Estimates, from a fitted model

For each compound: ML-estimated index of refraction; ML-estimated band gap energy [eV]; ML-estimated bulk modulus [gigapascals]; ML-estimated Debye temperature Θ_D [K]
YbNa4Co2O6, 1.91 1.8 79 380
Na2YCo2F9, 1.43 4.5 64 410
CrGe2, 5.25 0.36 120 470
Na2H2SO5 [P21], 1.46 7.0 31 390
MnPH4Br3, 1.87 4.1 15 190
Li6AsS5Br, 2.01 2.8 30 320
NH4MnCl3 [Pm-3m], 1.67 4.9 21 280
BaP2H2O5, 1.62 7.1 34 300
Rb2Zn2(SO4)3, 1.57 6.4 32 320
BaHf(AsO4)2, 1.73 5.0 53 330
Ba3Al2CrSb6, 3.58 0.15 43 200
Cd3P8In2Ge3, 3.28 1.6 76 320
N2K8SnF6, 1.55 2.8 28 280
K2Ca2Mo3O12, 1.71 4.1 32 300
Ca0.97Sn0.03H2O2, 1.58 6.2 33 400
Rb2H4WO6, 1.60 4.7 22 210